Estimates from a network trained on simulations for materials that may not exist (not simulated directly):

amorphous Hf52Pb27Al14Zr7 oxide; ML-r²SCAN+rVV10 (remark: a learned potential made the glass); ρ 8.16 g/cm^3
glassy In$_{41}$Ge$_{32}$Se$_{27}$; ML-r²SCAN+rVV10 (remark: a learned potential made the glass); ρ 5.85 g/cm^3
glassy Si$_{0.68}$Ti$_{0.23}$Y$_{0.09}$O$_{1.15}$N$_{0.54}$; ML-r²SCAN+rVV10 (remark: a learned potential made the glass); ρ 3.17 g/cm^3
glassy Al$_2$O$_3$-SiO$_2$-P$_2$O$_5$ (molar ratio 43.6:49.6:6.8); ML-r²SCAN+rVV10 (remark: a learned potential made the glass); ρ 2.67 g/cm^3